Estimated by a model fitted to DFT

* 4H-silicon carbide, Si-site Be paired with K at an interstitial site (Be<sub>Si</sub>–K<sub>i</sub>): ML-predicted HSE06 association energy (isolated defects minus complex) for neutral pair from neutral constituents 3.97 eV